crystal  space group  functional  remark  result
I4/mmm Y2BiO2(103) on Pnma CsPbBr3(010)  -  ML-r2SCAN+rVV10 with HSE06 band edges  this method failed a lab check  electron barrier 0.27 eV
(100)-oriented tetragonal B5C2Ta3V6Y surface  P4/nmm  ML-r²SCAN  -  surface energy 2.90 J/m2
Pd2Ga on a 6H-SiC (0001) substrate  -  ML-r²SCAN  -  interface energy 1.52 J/m²
tetragonal CdCu2GeTe4  I-42m  ML-r²SCAN  -  electronic permittivity by r2SCAN 14.2